Sc2VPd9 (P4/mmm) | ML-r²SCAN | longitudinal speed of sound 5.1 km/s
SbSe2 (Cmcm) | ML-r2SCAN+rVV10 | longitudinal speed of sound 3.3 km/s
Sc8Sb3Te4Se (R-3m) | ML-r²SCAN | longitudinal speed of sound 4.8 km/s
SnFe2CoP2 (tin iron cobalt phosphide) (Cm) | ML-r²SCAN | longitudinal speed of sound 5.7 km/s
KBaCaYTe4 (P2/m) | ML-r2SCAN+rVV10 | longitudinal speed of sound 3.6 km/s
intermetallic Sc2PtZr9 (P4/mmm) | ML-r²SCAN | longitudinal speed of sound 4.6 km/s
Pd2Ni4Zn3 (P-3m1) | ML-r²SCAN | longitudinal speed of sound 5.1 km/s
NdLaO3 (neodymium lanthanum oxide) (Pnma) | ML-r²SCAN | longitudinal speed of sound 5.4 km/s
Ba3Sc2Zn2Ag3Sn (P21/m) | ML-r²SCAN | longitudinal speed of sound 3.1 km/s
CoSi2Ge2Ir2Pt (P4/mmm) | ML-r²SCAN | longitudinal speed of sound 4.8 km/s
BaLaCrO4 (barium lanthanum chromium oxide) (I4mm) | ML-r2SCAN+U | longitudinal speed of sound 6.0 km/s
Gd32Zn21Sb8Rh3 (Pm) | ML-r²SCAN | longitudinal speed of sound 3.6 km/s
ZrMnO4 (zirconium manganese oxide) (I41md) | ML-r2SCAN+U | longitudinal speed of sound 8.1 km/s
Mg2TaRh3Sb3 (Cc) | ML-r²SCAN | longitudinal speed of sound 4.9 km/s
Cs3B6H12S4Br (P63mc) | ML-r²SCAN | longitudinal speed of sound 3.0 km/s
intermetallic PuAl3 (R-3m) | ML-r²SCAN | longitudinal speed of sound 4.8 km/s
YPtAlO6 (yttrium platinum aluminum oxide) (P-31c) | ML-r²SCAN | longitudinal speed of sound 6.4 km/s
MnNbAsSe4 (Cm) | ML-r²SCAN | longitudinal speed of sound 3.4 km/s
intermetallic Ag5Sn (Cmmm) | ML-r²SCAN | longitudinal speed of sound 3.5 km/s
ZnNiAl4O8 (zinc nickel aluminum oxide) (P1) | ML-r2SCAN+U | longitudinal speed of sound 8.8 km/s
La9Nb6Zn3C4S3 (P4/mmm) | ML-r²SCAN | longitudinal speed of sound 4.8 km/s
intermetallic SrAg2Zn2 (I4/mmm) | ML-r²SCAN | longitudinal speed of sound 3.4 km/s
Zr6Ni16S7 (zirconium nickel sulfide) (Fm-3m) | ML-r²SCAN | longitudinal speed of sound 6.2 km/s
Hf3Zr4P8 (hafnium zirconium phosphide) (C2/m) | ML-r²SCAN | longitudinal speed of sound 5.9 km/s